Surrogate-model predictions for materials that may not exist (not first-principles results)

compound	symmetry	functional	cohesive energy [eV/atom]
intermetallic Co₃NiBe₄	Fmm2	ML-r2SCAN	4.49
Sr₂SbMgS₆	P2₁/c	ML-r2SCAN	3.88
SrPbHfGeO6	F-43m	ML-r2SCAN	5.80
Y₄PdSbTe₂	P2/m	ML-r2SCAN+rVV10	5.07
Cd6Te5S	P31m	ML-r2SCAN+rVV10	2.48
PdCo5Al6	P2/m	ML-r2SCAN	4.68
MnCuBeP2	Pm	ML-r2SCAN+rVV10	4.01
PtRhO4	P21/c	ML-r2SCAN	4.54